Sc2LiNaF8 in Pbcn / ML-r2SCAN and r2SCAN+rVV10 / static relative permittivity 8.0
GaIn2Pd5 in Imm2, (110) surface plane / ML-DFT (r2SCAN) / WF 4.52 eV
P6/mmm LaCu2 (10-11) deposited on P41212 SiO2 (001) / ML-r2SCAN+rVV10 with HSE06 band edges (remark: this method failed a lab check) / Ec − EF at the interface 2.51 eV
Au4Mo15Fe2Al10Nb in P2 / ML-DFT (r2SCAN) / shear modulus 92 GPa